Sr<sub>2</sub>Ca<sub>3</sub>Ga<sub>2</sub>Fe<sub>6</sub>O<sub>16</sub> [Cmcm] | ML-r2SCAN+U | vibrational free energy at 1000 K: -241 meV atom⁻¹